crystal  symmetry  functional  work function [eV]
Rh2NiSn(1 0 1)  Imma  ML-r²SCAN  4.59